formula	symmetry	case	method	remark	result
Ag8Ge4OSe4S7	P1	(11-1) surface	ML-DFT-r2SCAN	-	surface energy γ 0.29 J m-2
Ba$_2$AmTiO$_6$	#123	-	ML-r2SCANh	-	static dielectric constant 44.7
WN(0001) [P$\bar{6}$m2] on a NdBO$_3$(011) [Pnma] substrate	-	-	ML-r2SCAN+rVV10	this method failed a lab check	ideal work of separation (W$_{sep}$) 1.31 J m-2
nickel containing dissolved boron at 650 kelvin	-	-	ML-DFT-r2SCAN	-	segregation free energy at grain boundaries (ΔF$_{seg}$) -1.61 eV
Sr$_2$In$_3$Ga	#8	-	ML-DFT-r2SCAN	-	bulk modulus 40.8 GPa
junction between β-Al$_{1.25}$In$_{0.5}$Ga$_{0.25}$O$_3$ and β-Al$_{0.5}$Ga$_{1.5}$O$_3$ on a (001) β-Al$_{0.5}$In$_{0.5}$GaO$_3$ substrate	-	-	an ML model of a dielectric-dependent hybrid + SOC	this method failed a lab check	conduction-band offset (β-Al$_{0.5}$Ga$_{1.5}$O$_3$ minus β-Al$_{1.25}$In$_{0.5}$Ga$_{0.25}$O$_3$) -0.18 eV
Mg2As2O7	C2/m	(110) surface	an ML model of the study of adsorption in HSE06 (starting from r2SCAN's structures)	-	DFT-HSE06 adsorption energy of atomic sulfur 1.58 eV
non-crystalline 81HfO$_2$-12ZrO$_2$-7SiO$_2$ (mol%)	-	-	ML-r2SCAN+rVV10	a learned potential made the glass	formation energy E$_f$ -3.67 eV per atom
Te$_2$O$_5$	#12	-	ML-DFT-r2SCAN	without LO-TO splitting	top zone-centre optical mode 827 cm^-1
SrGaAlS$_4$	#125	fluorine atom occupying a sulfur lattice site	ML-r2SCAN with HSE06 band edges	further charges may be stable	(+/0) CTL above the VBM 2.85 eV
PdF$_2$·2H$_2$O (101)	#119	-	ML-r2SCAN+rVV10	-	surface energy γ 0.34 J m-2
TmIr$_3$Si$_7$	#167	-	ML-r2SCAN, quasi-harmonic to first order	-	mean linear thermal expansion coefficient at 300 K from r2SCAN 6.7 10⁻⁶/K